Please note that all values here are machine-learned estimates of the indicated method's results, not actual calculations or measurements. Some random noise has been added.

Within the surrogate r2SCAN approximation, the work of adhesion (energy per area to part the interface into relaxed surfaces, leaving the impurity where the energy is lower) for an interface holding H at 0.42 monolayer coverage between cobalt(0001) and Ti-ended tetragonal perovskite-type lead titanate (100) (remark: not checked against measurements) takes the value about 0.7 J m⁻².
Using surrogate HSE06, we find that the E$_{bind}$ (neutral defects, > 0 is attractive) for a complex of titanium at an interstitial site and gold at an interstitial site in cubic Y$_2$O$_3$ (Ia$\bar{3}$, No. 206) is 3.12 eV.
For the complex formed by Nb on the Ge site and the Zr interstitial in zinc-blende SiGe (No. 216, an ordered alloy), we find the surrogate HSE06 complex binding energy for neutral defects (positive if bound) to be 1.6 eV.
In this work, the pair binding energy (positive if bound) for neutral pair from neutral constituents for an Au interstitial defect paired with Al substituting for Ge in zinc-blende SiGe (F-43m, no. 216, alloy in an ordered configuration) at the surrogate HSE06 level is about 0.9 eV.
For an interface between a-Tm0.7Al0.3O0.91N0.39 and SiGe3(001) containing the N interstitial (remark: an idealized interface; a learned potential made the glass), the best-site segregation energy at the surrogate r2SCAN level of theory is 0.3 eV.
Surrogate r2SCAN+rVV10 | antimony(0001)/C-ended ζ-Fe2N-type ditungsten carbide (110) with a sheet density of 5.0e14 F atoms per cm² between film and substrate (remark: this method has passed no lab check, and failed one on pairs that react) | work of separation | about 0.3 J m⁻²
For interstitial H paired with a N self-interstitial (H_i–N_i) in Si2N2O (Cmc21), we find the surrogate HSE06 binding energy for neutral pair from neutral constituents (positive if bound) to be 3.71 eV.
Surrogate r2SCAN interfacial work of separation for titanium nitride (001)/tantalum nitride (110) (rock salt type) with 3.7 S atoms per square nanometre between film and substrate (remark: not checked against measurements): about 0.3 J m⁻².
The surrogate r2SCAN data give the film-substrate work of separation (including relaxation, with the impurity remaining on the surface where it is more stable) for a film of silver(111) on K2NiF4-type strontium orthotitanate (001) with 10.0 atoms/nm² of N at the interface (remark: not checked against measurements) as 0.05 J m⁻².
The table lists the surrogate HSE06 binding energy of the added interstitial for the complex formed when interstitial Cl joins a monovacancy with four Te substituted in its first shell in diamond-cubic Ge (Fd-3m) (remark: all defects neutral) as 0.99 eV.
The entry for substitutional F next to an interstitial Hf atom (F_Ge–Hf_i) in diamond-cubic germanium records the surrogate HSE06 binding energy of the complex for neutral defects (energy cost of separating the pair) as 2.7 eV.
Result for molybdenum(110) on rock salt-type niobium carbide (001) with C at 7.0 atoms per nm² trapped beneath the film (remark: not checked against measurements), surrogate r2SCAN level, relaxed separation work (lower of the values for leaving the impurity on the film or on the substrate): 2.8 J m⁻².
Question: For the product of a single Na adatom falling into a vacant Se site in ML molybdenum diselenide, what is the neutral binding energy (referenced to the two isolated neutral defects, positive if pairing is favoured) in surrogate HSE06? Answer: 2.2 eV.
The binding energy E_b (neutral pair from neutral constituents, energy released on pairing) obtained with surrogate HSE06 for interstitial Cl next to interstitial Cu in zinc-blende GaAs (F-43m) is 0.9 eV.
In the surrogate HSE06 description of the complex formed when an extra Ni atom between lattice sites joins the PV complex in α-germanium, the trapping energy (energy released when the neutral cluster binds one more neutral interstitial) is about 3.7 eV.
Note on Bi on the Ge sublattice at the interface of germanium(100) with an overlayer of NbPtSi (relaxed from COD 1522281) (remark: an idealized interface): dopant segregation energy (best interface site relative to the semiconductor interior, negative if the interface is preferred) with surrogate r2SCAN is -1.1 eV.
